Calculated results with some random noise added

Within approximate HSE06, a complex of Ta substituting for Hf and a H interstitial in monoclinic HfO2 (space group P21/c) is found to have a binding energy associated with Ta_Hf(-1) + H_i(-1) → Ta_Hf–H_i(-2) of -0.06 eV.
Within approximate HSE06, substitutional Li on the Ga sublattice beside Fe in place of one Ga atom in β-Ga2O3 (space group C2/m) is found to have a pair binding energy at total charge -1 of -0.04 eV.
Within approximate HSE06, substitutional Zr on the Si site and the Cu_i defect side by side in alpha-quartz SiO2 (space group P3221) is found to have a complex binding energy, Zr_Si(0) + Cu_i(+1) → Zr_Si–Cu_i(+1) of 0.25 eV.
Within approximate HSE06, the 1NN complex of a vacancy on the C sublattice with the P-on-Si substitution in β-SiC is found to have a binding energy (Fermi level at mid-gap) of -0.63 eV.
Within approximate HSE06, the As_Si-N_Si complex in Si-I is found to have a stabilization energy of the pair in As_Si(+1) + N_Si(-1) → As_Si–N_Si(0) of 1.8 eV.
Within approximate HSE06, one Hf atom in place of a host Al atom in the first coordination shell of the V_Al defect in theta-Al2O3 is found to have a binding energy for all-neutral constituents of 4.94 eV.